Al4V2O11(010) slab in No. 2, from the bulk band edges / ML-HSE06 hybrid DFT / ionization potential: 8.58 eV
Na8ZrO6(10-11) slab in No. 148, from the bulk band edges / ML-HSE06 hybrid DFT / ionization potential: 4.02 eV
LiGa3O8(10-1) slab in No. 12, from the bulk band edges / ML-HSE06 hybrid DFT / ionization potential: 7.55 eV
SrCa3Sn4O12(001) slab in No. 6, from the bulk band edges / ML-HSE06 hybrid DFT / ionization potential: 6.69 eV
Fe2YF9(01-11) slab in No. 164, from the bulk band edges / ML-HSE06 hybrid DFT / ionization potential: 11.44 eV
GeSi2N4(0001) slab in No. 147, from the bulk band edges / ML-HSE06 hybrid DFT / ionization potential: 7.33 eV
Bi2O2S(101) slab in No. 139, from the bulk band edges / ML-HSE06 hybrid DFT / ionization potential: 4.75 eV
LaZn2TaN4(010) slab in No. 44, from the bulk band edges / ML-r2SCAN meta-GGA / ionization potential: 4.76 eV
LaFeO3(210) slab in No. 221, from the bulk band edges / ML-r2SCAN meta-GGA / ionization potential: 4.83 eV
CuBe2AlS4 in I-42m, (101) surface, from the bulk band edges / ML-HSE06 hybrid DFT / ionization potential: 6.43 eV
Li2MgSnTe4(001) slab in No. 121, from the bulk band edges / ML-r²SCAN+rVV10 / ionization potential: 4.98 eV
Ag2CuRhF6(201) slab in No. 12, from the bulk band edges / ML-HSE06 hybrid DFT / ionization potential: 6.66 eV
Mg2CrNbO6 in Fm-3m, (110) surface, from the bulk band edges / ML-r²SCAN+U / ionization potential: 6.22 eV
Ba3Sc2P4(001) slab in No. 58, from the bulk band edges / ML-r2SCAN meta-GGA / ionization potential: 2.88 eV
BaBi2O6(010) slab in No. 70, from the bulk band edges / ML-HSE06 hybrid DFT / ionization potential: 7.74 eV
CaGe2O6(012) slab in No. 11, from the bulk band edges / ML-HSE06 hybrid DFT / ionization potential: 7.97 eV